We used a machine-learned model to estimate what the named method would give for every value below; these are not calculations or measurements. Some random noise has been added.

In the case of an interface between PtGe (MnP type) and Si(001) containing the iron interstitial (remark: an idealized interface), the best-site segregation energy (interface minus semiconductor interior) from ML-r²SCAN is -1.2 eV.
For reference, the ML-r²SCAN separation energy per unit area (after relaxation, impurity kept on the side that minimizes the energy) for Be(0001)/Ti-terminated aluminium diboride-structured TiB2(0001) with 0.07 ML of sulfur between film and substrate (remark: not checked against measurements) is 2.66 J m-2.
Modelling a layer of TiN(001) on a substrate of ZrO2(-111) (baddeleyite type) with 1/3 ML of chlorine sandwiched between them (remark: not checked against measurements) with ML-r²SCAN, one finds that the interfacial work of separation is about 0.25 J m-2.
The ML-r²SCAN data give the relaxed work of separation for Ru(0001)/TaN(001) (rock salt type) with chlorine at 8.3 atoms per nm² between film and substrate (remark: not checked against measurements) as 0.56 J m-2.
The predicted binding energy of the complex (neutral pair from neutral constituents, isolated defects minus complex) for the H_i-B_Ge associate in zinc-blende Si0.5Ge0.5 (modeled as an ordered alloy), using ML-HSE, is 1.2 eV.
In ML-HSE, the complex binding energy (positive means attraction) for neutral defects associated with the vacancy-Ge pair (V_In–Ge_In) in IGZO (P2/m, an ordered alloy) is 2.68 eV.
What does ML-HSE give for the capture energy (drop in energy on adding one neutral interstitial to the neutral cluster) of interstitial boron held at a vacancy with four P on neighbouring lattice sites in diamond cubic Si? about 3.7 eV.
